# Learned estimates of DFT results for possibly hypothetical materials

When PdGaGe (P21/m, #11) is calculated with ML-r2SCAN, the estimated energy gap is 0.0 eV.
When HgAlBr4 (P-1, #2) is calculated with ML-r2SCAN+rVV10, the estimated energy gap is 2.7 eV.
When NiSbBa4 (P-3m1) is calculated with ML-r2SCAN+D4, the estimated energy gap is 0.0 eV.
When Sc3Bi2Sb (Immm) is calculated with ML-r2SCAN+rVV10, the estimated energy gap is 0.0 eV.